# ML estimates for real and hypothetical materials (not first-principles results)

Q: What does ML-r²SCAN give for the Zr-Sc-Al-Mo compound Zr9Sc9Al2Mo8 (No. 141)?
A: The estimated band gap is 0.00 eV.

Q: What does ML-r2SCAN+rVV10 give for the lithium bismuth oxide Li3BiO4 (No. 136)?
A: The estimated band gap is 1.77 eV.